SrRuZnGe2 (I-4m2) | ML-r2SCAN | interconnect figure of merit ρλ 16 ×10⁻¹⁶ Ω m²
BaIrCu2 (R-3m) | ML-r2SCAN | interconnect figure of merit ρλ 18 ×10⁻¹⁶ Ω m²
Ba2Ir3Zn (R-3m) | ML-r2SCAN | interconnect figure of merit ρλ 20 ×10⁻¹⁶ Ω m²
Zr6Nb3Al12Cu13Ni6 (Pmmn) | ML-r2SCAN | interconnect figure of merit ρλ 26 ×10⁻¹⁶ Ω m²
Ga6BiSb2 (Pnn2) | ML-r2SCAN | interconnect figure of merit ρλ 20 ×10⁻¹⁶ Ω m²
GaRh5S8 (F-43m) | ML-r2SCAN | interconnect figure of merit ρλ 65 ×10⁻¹⁶ Ω m²
Ta2Nb4AuBi (Cmcm) | ML-r2SCAN | interconnect figure of merit ρλ 17 ×10⁻¹⁶ Ω m²
Fe4RhPt4B (P1) | ML-r2SCAN | interconnect figure of merit ρλ 17 ×10⁻¹⁶ Ω m²
Ba2PdPtP (P4/mmm) | ML-r2SCAN+rVV10 | interconnect figure of merit ρλ 28 ×10⁻¹⁶ Ω m²
Ti6NbIr5 (Immm) | ML-r2SCAN | interconnect figure of merit ρλ 16 ×10⁻¹⁶ Ω m²
Ca2CuSn7 (P-4m2) | ML-r2SCAN | interconnect figure of merit ρλ 21 ×10⁻¹⁶ Ω m²
Zr7Mn2In7Pd5Rh14 (Pmmn) | ML-r2SCAN | interconnect figure of merit ρλ 30 ×10⁻¹⁶ Ω m²
Ac8NbMoRh5W2 (C2) | ML-r2SCAN | interconnect figure of merit ρλ 30 ×10⁻¹⁶ Ω m²
UAg2Ga2 (I4/mmm) | ML-r2SCAN | interconnect figure of merit ρλ 18 ×10⁻¹⁶ Ω m²
In3CoAgRh3 (Fm-3m) | ML-r2SCAN | interconnect figure of merit ρλ 21 ×10⁻¹⁶ Ω m²
TiVMo14 (Cmmm) | ML-r2SCAN | interconnect figure of merit ρλ 8 ×10⁻¹⁶ Ω m²
Zr5Pt4Al (P4/mmm) | ML-r2SCAN | interconnect figure of merit ρλ 11 ×10⁻¹⁶ Ω m²
TaNi2Te2 (Pnma) | ML-r2SCAN | interconnect figure of merit ρλ 28 ×10⁻¹⁶ Ω m²
Cr3Ge (Cmmm) | ML-r2SCAN | interconnect figure of merit ρλ 21 ×10⁻¹⁶ Ω m²
Sc3Ti8Sn6AuC6 (Cmmm) | ML-r2SCAN | interconnect figure of merit ρλ 22 ×10⁻¹⁶ Ω m²
Fe6NiGa2 (P-62m) | ML-r2SCAN | interconnect figure of merit ρλ 12 ×10⁻¹⁶ Ω m²
V2Ru3Ir3 (Pm) | ML-r2SCAN | interconnect figure of merit ρλ 10 ×10⁻¹⁶ Ω m²
Sc2NiPt (Fm-3m) | ML-r2SCAN | interconnect figure of merit ρλ 9 ×10⁻¹⁶ Ω m²
Mg3Ag2Fe (P4/mmm) | ML-r2SCAN | interconnect figure of merit ρλ 12 ×10⁻¹⁶ Ω m²
NiPt4Au5 (P4/mmm) | ML-r2SCAN | interconnect figure of merit ρλ 10 ×10⁻¹⁶ Ω m²
Ti2Ga2Al (P4/m) | ML-r2SCAN | interconnect figure of merit ρλ 17 ×10⁻¹⁶ Ω m²
Ca8La7NdMg16Ag32 (P3m1) | ML-r2SCAN | interconnect figure of merit ρλ 21 ×10⁻¹⁶ Ω m²
Hf2Ru3In (P4/mmm) | ML-r2SCAN | interconnect figure of merit ρλ 16 ×10⁻¹⁶ Ω m²
Mg3Ru2RhSn3 (P-62m) | ML-r2SCAN | interconnect figure of merit ρλ 17 ×10⁻¹⁶ Ω m²
Ba9In9Pd6Pt4Rh6 (P-62m) | ML-r2SCAN | interconnect figure of merit ρλ 32 ×10⁻¹⁶ Ω m²
BaZrZn4 (Imm2) | ML-r2SCAN | interconnect figure of merit ρλ 24 ×10⁻¹⁶ Ω m²
SmPtSn (Pnma) | ML-r2SCAN | interconnect figure of merit ρλ 19 ×10⁻¹⁶ Ω m²